Approximate values from a learned model for materials that may not exist.

At the ML-r2SCAN level, monoclinic NiMoO₄·H₂O (#15) shows an effective hole mass along the crystallographic c axis of 3.5 m0.